Surrogate-model predictions for possibly hypothetical materials

When In0.25Ga0.75N/Al0.5625Ga0.4375N on Al0.25Ga0.75N(10−10) is calculated with ML-HSE06 with spin–orbit coupling (remark: this method failed a lab check), the valence band discontinuity ΔEv (positive if higher in In0.25Ga0.75N) is 0.7 eV.
When La0.6Si0.4O1.46N0.16 glass is calculated with ML-r²SCAN (remark: a learned potential made the glass), the DC dielectric constant is 18.